Learned estimates of DFT results for materials that may not exist.

Q: What does ML-r2SCAN meta-GGA give for rhombohedral Na4LiAgAl2F12 (R3)?
A: The high-frequency dielectric constant is 2.0.